Estimates, from a fitted model

Table. ML-estimated band gap [electron volts].
Sr₁.₂Ca₀.₈CdTeO₆ | 3.8
Nd2Mn2VAs3O7 | 1.2
Au2In0.85Na0.15I4 | 1.9
Ba₂MnAg₁.₈₆Se₁.₃Te₀.₇O₂ (I4/mmm, no. 139) | 1.2
AgHgAlTe₃ | 1.2
IF (Cmcm) | 2.1
La6Rb4Ge3O17 | 5.0
K₂Nd₂Y₂O₇ | 5.0
Te₀.₉₉₅S₀.₀₀₅ (P3₁21, no. 152) | 0.34
Rb₂Tb₂Ge₃SeS₈ | 2.6
Mg₀.₁₅Zn₀.₈₅Te | 2.4
SrPr₂ZnSe₅ | 1.9
Cs₂TiI₂Cl₄ | 1.4
Zr₀.₀₂Ti₀.₉₈Se₂ | 0.06
Al₀.₈₅In₀.₁₅As₀.₄₅Sb₀.₅₅ | 1.5
Cs₁.₈Rb₀.₂HgSe₂ | 2.7
KNbW₂O₇ | 1.2
RbMnTeO₃F | 3.4
Sm₂.₆₈Sc₁.₃₂Te₆ | 0.32
Cs₉HBi₆Cl₂₈ | 3.2
BaNbGeNiF13 | 4.7
TeS | 1.4
InAs₀.₀₆Sb₀.₉₄ | 0.16
Y₁₃S₁₇Br₃ | 3.0